Properties predicted by machine learning for real and hypothetical materials

a-ZrO2-Al2O3-HfO2-SiO2 (20.5 mol% Al2O3, 16.9 mol% HfO2 and 14.5 mol% SiO2, balance ZrO2) | ML-r2SCAN+rVV10 (remark: a learned potential made the glass) | ρ: 5.06 g/cc
Li3NbO4(110) deposited on orthorhombic BaTiO3(010), coincidence cell 3 | ML-r2SCAN+rVV10 with HSE06 band edges | valence-band edge of the film above that of the substrate: -0.27 eV
triclinic TaNb3Sn4O16(0 1 2) surface [P-1, #2] | ML-DFT (r2SCAN) | surface energy γ: 0.72 J m⁻²
trigonal K3Ge [P-31m, #162] | ML-DFT (r2SCAN) | room-temperature resistivity: 54 μΩ-cm